ML estimates for known or invented materials:

Formula	Space group	Method	Cohesive energy [eV/atom]
monoclinic La₂N₅Ti₅Zr₃	#12	ML-r²SCAN	6.15